Estimates for ideal, clean interfaces

According to estimated r2SCAN+rVV10, orthorhombic KCuO<sub>2</sub> (110) covered by trigonal TiSe<sub>2</sub> (0001) (remark: this method failed a lab check: work of separation) has a work of separation (WoS) of 0.27 J/m^2. At the estimated r2SCAN+rVV10 level, trigonal Pr<sub>2</sub>O<sub>2</sub>Se (01-11) covered by fcc Ag (110) (remark: this method failed a lab check: work of separation) shows a work of separation (WoS) of 0.84 J/m^2. According to estimated r2SCAN+rVV10, body-centered tetragonal In (110) covered by tetragonal Pd<sub>4</sub>S (001) has a work of separation (WoS) of 3.25 J/m^2. According to estimated r2SCAN+rVV10, CsCl-type TbZn (110) covered by tetragonal CuAu (110) has a work of separation (WoS) of 2.88 J/m^2.